Values estimated by a neural network (not first-principles results)

CaI₂ bilayer (space group No. 164)
functional: ML-r2SCAN+rVV10
remark: this method failed a lab check
work of separation: 0.163 J m⁻²

BiSbTe₃ in bilayer form
functional: ML-r2SCAN+rVV10
remark: this method failed a lab check
work of separation: 0.308 J m⁻²

bilayer NiC2N2Se2
functional: ML-r2SCAN+rVV10
remark: this method failed a lab check
work of separation: 0.231 J m⁻²

In₂Te₅ in bilayer form
functional: ML-r2SCAN+rVV10
remark: this method failed a lab check
work of separation: 0.283 J m⁻²